Machine-learning estimates, not calculations

1. hexagonal Pt2B(0001)/bcc K(110) interface: ML-estimated r²SCAN+rVV10 work of separation 1.6 J/m²
2. orthorhombic Ti9Se2(010)/monoclinic HfO2(11-1) interface: ML-estimated r²SCAN+rVV10 (remark: this method failed a lab check: work of separation) work of separation 2 J/m²
3. Pnnm CrB4(101) on Fm-3m MgSe(100): ML-estimated r²SCAN+rVV10 (remark: this method failed a lab check: work of separation) work of separation 1.1 J/m²
4. I-42d AgGaTe2(101) on P21/m ZrSe3(001): ML-estimated r²SCAN+rVV10 work of separation 0.2 J/m²
5. cubic FeRh(100)/tetragonal Mo5Ge3(110) interface: ML-estimated r²SCAN+rVV10 work of separation 4.2 J/m²
6. triclinic CaGe2O5(10-1)/tetragonal Rb2HgO2(110) interface: ML-estimated r²SCAN+rVV10 work of separation 0.8 J/m²
7. hexagonal Ru(10-11)/orthorhombic Co2Si(100) interface: ML-estimated r²SCAN+rVV10 work of separation 5 J/m²
8. tetragonal Si3Ge(112) [diamond structure (110)]/orthorhombic ZrGeTe4(010) interface: ML-estimated r²SCAN+rVV10 work of separation 0.8 J/m²
9. P63/mmc Ti(10-10) on P-4m2 InGaAs2(100) [zincblende (110)]: ML-estimated r²SCAN+rVV10 (remark: this method failed a lab check: work of separation) work of separation 2.9 J/m²
10. hexagonal NbN(10-10)/CsCl-type NdCd(111) interface: ML-estimated r²SCAN+rVV10 work of separation 2.1 J/m²
11. body-centered tetragonal In(101)/B2 ErMg(100) interface: ML-estimated r²SCAN+rVV10 work of separation 2.3 J/m²
12. P-3m1 ZrTe2(0001) on Fm-3m BaF2(111): ML-estimated r²SCAN+rVV10 (remark: this method failed a lab check: work of separation) work of separation 0.2 J/m²
13. orthorhombic TiSi(110)/hcp Lu(0001) interface: ML-estimated r²SCAN+rVV10 work of separation 3 J/m²
14. Pnma Ru2Si(001) on P6/mmm YSi2(10-11): ML-estimated r²SCAN+rVV10 work of separation 3.7 J/m²
15. Sc(0001) on top of YB-ended YB2(11−21): ML-estimated r²SCAN+rVV10 (remark: this method has passed no lab check, and failed one on pairs that react) work of separation 3.2 J/m²
16. cubic Nb3Ge(110)/cubic PbS(111) interface: ML-estimated r²SCAN+rVV10 (remark: this method failed a lab check: work of separation) work of separation 2.7 J/m²
17. Pm-3m RuAl(100) on R-3c NdAlO3(01-12): ML-estimated r²SCAN+rVV10 (remark: this method failed a lab check: work of separation) work of separation 1.9 J/m²
18. cubic Pd3Sn(100)/tetragonal Ti2N(111) interface: ML-estimated r²SCAN+rVV10 work of separation 4.4 J/m²
19. monoclinic Sr2Ru3O10(100)/cubic PbTiO3(110) interface: ML-estimated r²SCAN+rVV10 (remark: this method failed a lab check: work of separation) work of separation 1.1 J/m²
20. cubic CoSi2(111)/cubic FeRh(110) interface: ML-estimated r²SCAN+rVV10 work of separation 3.6 J/m²
21. Ta(110) on top of CaTiO3(001): ML-estimated r²SCAN+rVV10 (remark: this method failed a lab check: a work of adhesion's change between two substrates) work of separation 2.2 J/m²
22. antifluorite Rh2P(110)/rhombohedral Bi3Se4(0001) interface: ML-estimated r²SCAN+rVV10 work of separation 1.3 J/m²
23. I4/mcm Zr2Ni(211) on Fm-3m SrF2(111): ML-estimated r²SCAN+rVV10 (remark: this method failed a lab check: work of separation) work of separation 1 J/m²
24. I4/mmm Na2HgO2(001) on Fddd RuAl2(111): ML-estimated r²SCAN+rVV10 work of separation 1.6 J/m²